the In0.375Al0.5625Ga0.0625P/GaAs heterojunction on a (001) Al0.875Ga0.125As substrate was studied in ML-HSE06+SOC (remark: this method failed a lab check), where its valence band discontinuity ΔEv (positive if higher in In0.375Al0.5625Ga0.0625P) equals -0.76 eV. Within ML-HSE06+SOC, the GaSb/GaSb0.875As0.125 heterojunction on a (001) InP substrate (remark: this method failed a lab check) is found to have a valence band discontinuity ΔEv (positive if higher in GaSb) of 0.10 eV. Within ML-HSE06+SOC, the Si0.5625Ge0.3125Sn0.125/Ge0.28125Si0.71875 heterojunction on a (001) Si0.9375Ge0.0625 substrate (remark: this method failed a lab check) is found to have a valence band discontinuity ΔEv (positive if higher in Si0.5625Ge0.3125Sn0.125) of 0.47 eV. In0.5625Ga0.4375As0.9375P0.0625/In0.8125Al0.1875P on InAs(001) was studied in ML-HSE06+SOC (remark: this method failed a lab check), where its valence band discontinuity ΔEv (positive if higher in In0.5625Ga0.4375As0.9375P0.0625) equals 0.39 eV.